Task: estimate the ML-r2SCAN result for Ga3W2Se7 in P-6.
Answer: enthalpy of formation -0.6 eV per atom

Task: estimate the ML-r2SCAN result for Cr3Ru2 in I4/mmm, tetragonal.
Answer: enthalpy of formation 0.1 eV per atom